A fitted model's guesses for possibly hypothetical materials.

ML-HSE06 + SOC predicts that the In0.1875Ga0.8125As0.6875Sb0.3125/In0.6875Ga0.3125As0.5P0.5 interface grown on GaSb(001) (remark: this method failed a lab check) has a conduction band discontinuity ΔEc (positive if higher in In0.6875Ga0.3125As0.5P0.5) of 0.0 eV.
ML-HSE06 + SOC gives the AlAsSb (62.5% Sb)/In0.6875Ga0.3125As0.3125P0.6875 interface grown on GaSb(110) (remark: this method failed a lab check) a conduction band discontinuity ΔEc (positive if higher in In0.6875Ga0.3125As0.3125P0.6875) of -1.1 eV.
ML-HSE06 + SOC gives the gallium antimonide/InGaAs (56.25% In) interface grown on InP(001) (remark: this method failed a lab check) a conduction band discontinuity ΔEc (positive if higher in In0.5625Ga0.4375As) of -0.9 eV.
ML-HSE06 + SOC gives In0.1875Ga0.8125As/In0.3125Al0.25Ga0.4375As0.75Sb0.25 on In0.46Al0.54As(001) (remark: this method failed a lab check) a conduction band discontinuity ΔEc (positive if higher in In0.3125Al0.25Ga0.4375As0.75Sb0.25) of 0.3 eV.
ML-HSE06 + SOC predicts that the AlGaAs (50% Al)/AlGaP (68.75% Al) interface grown on InP(001) (remark: this method failed a lab check) has a conduction band discontinuity ΔEc (positive if higher in Al0.6875Ga0.3125P) of -0.4 eV.
ML-HSE06 + SOC gives the In0.0625Al0.875Ga0.0625As/GaAsP (43.75% P) interface grown on GaAs(001) (remark: this method failed a lab check) a conduction band discontinuity ΔEc (positive if higher in GaAs0.5625P0.4375) of 0.1 eV.
ML-HSE06 + SOC gives the gallium arsenide/In0.5625Ga0.4375As0.8125Sb0.1875 interface grown on GaAs(001) (remark: this method failed a lab check) a conduction band discontinuity ΔEc (positive if higher in In0.5625Ga0.4375As0.8125Sb0.1875) of -0.4 eV.
ML-HSE06 + SOC gives the In0.25Ga0.75As0.625P0.375/indium phosphide interface grown on AlAs0.25Sb0.75(001) (remark: this method failed a lab check) a conduction band discontinuity ΔEc (positive if higher in InP) of 0.2 eV.